A fitted model's guesses

At the ML model of the study of a defect (r2SCAN+rVV10, against HSE06's band edges) level, Au on S's site in Cs2HfS4 (Pbca) (remark: further charges may be stable) shows a defect formation energy at mid-gap under the most favorable growth conditions of 1.91 eV. According to ML-r2SCAN+rVV10 with HSE06 band edges, $\mathrm{V_{Te}}$ in HgCs$_{2}$SiTe$_{4}$ (C2, No. 5) (at the chemical potential limit most favorable to the defect) (remark: further charges may be stable) has a ΔH$_{f}$ (E$_{F}$ = E$_{VBM}$ + E$_{g}$/2) of 1.13 eV. According to ML-r2SCAN with HSE06 band edges, S vacancy in CdSbS2Cl (Pnma) (in the growth that favours it most) (remark: further charges may be stable) has a ΔH$_{f}$ (E$_{F}$ = E$_{VBM}$ + E$_{g}$/2) of 1.04 eV. At the ML-r2SCAN+rVV10 with HSE06 band edges level, $\mathrm{V_{Mg}}$ in ordered Cd$_{0.5}$Mg$_{0.5}$S (Cm, No. 8) (at the chemical potential limit most favorable to the defect) (remark: further charges may be stable) shows a ΔH$_{f}$ (E$_{F}$ = E$_{VBM}$ + E$_{g}$/2) of 2.23 eV.